# Neural-network predictions

At the ML-r2SCAN level, the (11-20) trigonal AgAuInSb surface (space group P3m1) shows a workfunction of 4.44 eV. At the ML-r2SCAN level, AuAsI6 (space group F-43m) shows an electron band mass of 0.37 mₑ. According to ML-r2SCAN, orthorhombic Cu2BeSiS4 (space group Pmn21) has a compression modulus of 92 GPa. According to ML-r²SCAN+D3, glassy S69Se17Si14 (remark: a learned potential made the glass) has a formation energy per atom (ΔE_f) of -0.18 eV atom⁻¹. At the ML-r²SCAN+rVV10 with HSE06 band edges level, SiC2N4 (111)/InSb (110) shows a barrier height for holes going from the film to the substrate of -2.30 eV. According to ML-r²SCAN+rVV10, amorphous Ba19Sn8Se44Te29 (remark: a learned potential made the glass) has a formation energy per atom (E_form) of -0.58 eV atom⁻¹. According to ML-HSE06, orthorhombic NaErP2S6 (space group Cmme) (remark: 4f levels left out) has a predicted E_g of 3.56 eV. According to ML-r2SCAN, orthorhombic NaSiB6 (space group Imma) has a κ_L (avg., isotopically pure, 300 K, r2SCAN-BTE) of 20.0 W/(m·K). At the ML-r2SCAN level, trigonal Hf6Cr9Sn3S4 (space group P3m1) shows a compression modulus of 97 GPa. According to ML-HSE06, N_Te in hexagonal BaGeTeO6 (space group P-6c2) (remark: further charges may be stable) has a (−/0) CTL above the VBM of 2.27 eV. According to ML-r2SCAN, the (10-13) trigonal Y2Mg3Pd4 surface (space group P-3m1) has a surface energy of 1.11 J m⁻². According to ML-r2SCAN, a (110)-oriented surface of orthorhombic AlO(NO3) (space group Cmcm) (from the bulk band edges) has an ionization potential of 9.09 eV.